Within ML-DFT-HSE06, the Pt self-interstitial in PtS₂ in P-3m1 (remark: further charges may be stable) is found to have a transition level above valence band (+1/0) of 0.6 eV.

Within ML-DFT-HSE06, a Br vacancy in Ca₃AsBr₃ in Pm-3m (remark: further charges may be stable) is found to have a transition level above valence band (+1/0) of 1.8 eV.

Within ML-r²SCAN with HSE06 band edges, a S vacancy in Mg₂SnS₄ in Pnma (remark: further charges may be stable) is found to have a transition level above valence band (+1/0) of 1.1 eV.

Within ML-DFT-HSE06, a Mo substitutional on As in boron subarsenide (B₆As) (remark: further charges may be stable) is found to have a transition level above valence band (+1/0) of 1.1 eV.